La2CoAgC [P4/mmm, #123] was studied in ML-DFT-r2SCAN, where its ρλ product along the least favorable axis equals 26.5 ×10⁻¹⁶ Ω m².

CaLa2Ir [R-3m, #166] was studied in ML-DFT-r2SCAN, where its ρλ product along the least favorable axis equals 26.4 ×10⁻¹⁶ Ω m².